Estimates, from a fitted model

For each compound: ML-estimated elastic constant C11 [GPa]; ML-estimated highest phonon frequency [THz]
EuNi2B2C | 272, 28
Be<sub>2</sub>SiSe<sub>4</sub> | 91, 17
V<sub>0.26</sub>Pt<sub>0.74</sub> | 352, 5.8
Cd<sub>2</sub>Ge | 90, 4.3
TiCuV | 192, 9.4
Nb2Ba2O7 | 244, 26
SnC | 258, 19
Ba<sub>3</sub>Fe<sub>2</sub>Ge<sub>3</sub>O<sub>12</sub> [Ia-3d, No. 230] | 156, 26